# Surrogate-model predictions for known or invented materials

a-Sr0.7Ge0.2Ca0.1O0.492N0.472 by ML-DFT (r2SCAN) (remark: a learned potential made the glass) → ε(0) 15.2
copper(111)/silicon nitride (10−10) (β-silicon nitride type) stack by ML-r2SCAN+rVV10 (remark: this method failed a lab check) → work of interfacial separation per unit area 1.94 J/m^2
Be3WN4 [Pmn21], Na on Be's site by an ML model of the study of a defect (r2SCAN, against HSE06's band edges, with one trapped carrier's self-interaction removed) (remark: further charges may be stable) → mid-gap defect formation energy in the most favourable chemical-potential limit 2.14 eV
double-layer CsCd5Cl11 by ML-r2SCAN+rVV10 (remark: this method failed a lab check) → separation work 0.262 J/m^2
junction between calcium stannate and SrHf0.25Ti0.75O3 grown on La0.5Bi0.5ScO3(001) by an ML model of a dielectric-dependent hybrid+SOC (remark: this method failed a lab check) → valence band step from SrHf0.25Ti0.75O3 to CaSnO3 -0.83 eV
In2Pt2O7 [C2/m, No. 12], Pt_{i}, in the growth that favours it most by ML-r2SCAN with HSE06 band edges (remark: further charges may be stable) → defect formation energy E^f for a mid-gap Fermi level 3.32 eV
silica–Mo3Mn interface by ML-DFT (r2SCAN) (remark: a learned potential made the glass; this method failed a lab check) → effective work function (EWF) 4.04 eV
Ca3ZnSnO6 [R-3c, No. 167] by ML-hybrid DFT (HSE06) → mh* 2.67 m_e